## amorphous Co39Fe28B33
ML-r2SCAN results
remark: a learned potential made the glass
formation energy E_f: -0.04 eV per atom

## amorphous Ca75Si25 oxide
ML-r2SCAN+rVV10 results
remark: a learned potential made the glass
formation energy E_f: -3.21 eV per atom

## amorphous (SnO2)0.72(HfO2)0.28
ML-r2SCAN+rVV10 results
remark: a learned potential made the glass
formation energy E_f: -2.28 eV per atom

## amorphous Si0.32Al0.29Y0.23B0.16O0.68N0.653
ML-r2SCAN+rVV10 results
remark: a learned potential made the glass
formation energy E_f: -2.24 eV per atom

## amorphous (GeO2)0.7(TiO2)0.3
ML-r2SCAN+rVV10 results
remark: a learned potential made the glass
formation energy E_f: -2.17 eV per atom

## amorphous Zn61In21Sn13Hf5 oxide
ML-r2SCAN+rVV10 results
remark: a learned potential made the glass
formation energy E_f: -1.78 eV per atom

## amorphous (La2O3)0.405(Nb2O5)0.248(HfO2)0.347
ML-r2SCAN+rVV10 results
remark: a learned potential made the glass
formation energy E_f: -3.52 eV per atom

## amorphous Ge13Si39Te30Se18
ML-r2SCAN+rVV10 results
remark: a learned potential made the glass
formation energy E_f: -0.02 eV per atom

## amorphous (ZnO)0.64(HfO2)0.3(SnO2)0.06
ML-r2SCAN+rVV10 results
remark: a learned potential made the glass
formation energy E_f: -2.37 eV per atom

## amorphous Fe66Ba26Ni8
ML-r2SCAN results
remark: a learned potential made the glass
formation energy E_f: 0.15 eV per atom

## amorphous (HfO2)0.601(ZnO)0.243(In2O3)0.098(Al2O3)0.058
ML-r2SCAN+rVV10 results
remark: a learned potential made the glass
formation energy E_f: -3.01 eV per atom

## amorphous As15Sb39Te46
ML-r2SCAN+rVV10 results
remark: a learned potential made the glass
formation energy E_f: 0.05 eV per atom

## amorphous Co57Ba13Fe9Si21
ML-r2SCAN results
remark: a learned potential made the glass
formation energy E_f: -0.07 eV per atom

## amorphous (TiO2)0.89(ZrO2)0.11
ML-r2SCAN+rVV10 results
remark: a learned potential made the glass
formation energy E_f: -3.34 eV per atom

## amorphous Sb64Se36
ML-r2SCAN+rVV10 results
remark: a learned potential made the glass
formation energy E_f: -0.04 eV per atom

## amorphous Hf77Zr19Ba4 oxide
ML-r2SCAN+rVV10 results
remark: a learned potential made the glass
formation energy E_f: -3.72 eV per atom

## amorphous Co55B35N10 (density 2.968 g/cm³)
ML-r2SCAN+rVV10 results
remark: a learned potential made the glass
formation energy E_f: 0.20 eV per atom

## amorphous Al56Fe34H10 (density 2.535 g/cm³)
ML-r2SCAN+rVV10 results
remark: a learned potential made the glass
formation energy E_f: 0.15 eV per atom

## amorphous (Nb2O5)0.326(TiO2)0.611(B2O3)0.062
ML-r2SCAN+rVV10 results
remark: a learned potential made the glass
formation energy E_f: -2.99 eV per atom

## amorphous Ta50Co33B17
ML-r2SCAN results
remark: a learned potential made the glass
formation energy E_f: -0.09 eV per atom

## amorphous Ge22Sb54Se24
ML-r2SCAN+rVV10 results
remark: a learned potential made the glass
formation energy E_f: 0.03 eV per atom

## amorphous Ca0.69La0.31O0.462N0.462
ML-r2SCAN+rVV10 results
remark: a learned potential made the glass
formation energy E_f: -2.00 eV per atom

## amorphous Ta67Ge21W12 oxide
ML-r2SCAN+rVV10 results
remark: a learned potential made the glass
formation energy E_f: -2.67 eV per atom

## amorphous Zr46La25Ti16Ta13 oxide
ML-r2SCAN+rVV10 results
remark: a learned potential made the glass
formation energy E_f: -3.59 eV per atom